Estimates from a network trained on simulations (not first-principles results)

ML-r2SCAN+rVV10 with HSE06 band edges run on AsS3Sc [Pnma], Ho-on-Sc substitution, growth conditions most conducive to defect formation (remark: further charges may be stable) finished: ΔHf (EF = E_VBM + Eg/2) = 0.35 eV
ML-r2SCAN+rVV10 run on BaBi2Ta2O9 (barium bismuth tantalate) [Cmc2_1], (010) surface plane, from the bulk band edges finished: ionization potential (IP) = 6.78 eV
ML-DFT-r2SCAN run on cobalt antimonide (Co4Sb) [I4/m] finished: shear modulus μ = 53 GPa
ML-DFT-r2SCAN run on strontium aluminum vanadium oxide (Sr2AlVO6) [Fm-3m] finished: high-frequency dielectric constant ε∞ (r2SCAN) = 5.62
ML-DFT-r2SCAN run on CFe2GeZr [Cmcm] finished: bare plasma frequency ωpl = 1.88 eV
ML-r2SCAN+rVV10 run on strontium bromide (Sr2Br5) [P2_1/m] finished: conduction-band effective mass = 5.8 m₀
ML-r2SCAN+rVV10 with HSE06 band edges run on C2/m Ni3Sn4(20-1) on Pca21 Bi2MoO6(100) (remark: this method failed a lab check) finished: Schottky barrier to the conduction band = 0.23 eV
ML-r2SCAN+U run on titanium aluminum nickel oxide (Ti4AlNi5O15) [P1], at a temperature of 300 K finished: lattice thermal conductivity without isotope scattering = 7.8 W m-1 K-1
ML-DFT-r2SCAN run on Al8MoPtSc8Ti [P4/mmm] finished: B0 = 95 GPa
ML-DFT-r2SCAN run on magnesium gallium zirconium nitride (MgGa3ZrN5) [R3m] finished: isotopically pure average lattice thermal conductivity at 300 K (r2SCAN, BTE) = 41 W m-1 K-1
ML-DFT-r2SCAN run on KBa5LaGa4Pd9 [P-31m] finished: estimated E_gap = 0.00 eV
ML-DFT-r2SCAN run on Au3Pt on amorphous Al2O3 (remark: a learned potential made the glass; this method failed a lab check) finished: Φm,eff = 5.19 eV
ML-DFT-r2SCAN run on interface between Nb6C5 and cadmium sulfide (000-1) finished: interfacial energy σ = 0.14 J/m^2
ML-DFT-r2SCAN run on CaMnP2O7 (calcium manganese diphosphate) [P-1] finished: isotopically pure average lattice thermal conductivity at 300 K (r2SCAN, BTE) = 2.00 W m-1 K-1
ML-DFT-HSE06 run on FKSe2Zr [P2_1/m] finished: ε∞ = 4.96
ML-DFT-HSE06 run on C2H3Cl3GaN [Pnma] finished: estimated E_gap = 6.45 eV